Approximate values from a learned model for real and hypothetical materials.

Calculations on amorphous ZnTiHfOx (Zn:Ti:Hf = 57:28:15) with ML-r2SCAN (remark: a learned potential made the glass) yield a DC dielectric constant of 19.1.